Rough figures, taken from calculations and perturbed at random

Crystal  Symmetry  Case  Theory  Result
anatase titania  #141  Caᵢ diffusion, +2 charge state  approximate r2SCAN  energy barrier for three-dimensional migration 1.15 eV
SiC  P63mc  Sb migration by the interstitial mechanism, 4H, charge +3  approximate HSE06  (0 0 1) in-plane migration barrier 4.2 eV
HfZrO4  Pc  Fe migration by the interstitial mechanism, ordered ferroelectric, charge 0, unpaired electrons: 2  approximate r2SCAN  migration energy barrier along the [1 0 0] direction 1.89 eV
corundum aluminum oxide  #167  diffusion of the Sc_{Al}-V_{Al} complex, -3 charge state  approximate r2SCAN  energy barrier for three-dimensional migration 2.12 eV